Estimated by a model fitted to DFT

diamond cubic Si (Fd-3m), Sn substituting for Si next to Sr substituting for Si by surrogate HSE06 (remark: shallow levels aren't counted) → transition level below conduction band (+2/+1) 1.02 eV
monoclinic HfO2, nearest-neighbor pair of a vacancy on the oxygen site and substitutional tellurium on the oxygen sublattice by ML-predicted HSE06 (remark: shallow levels aren't counted) → CBM-referenced depth of ε(+8/+6) 5.24 eV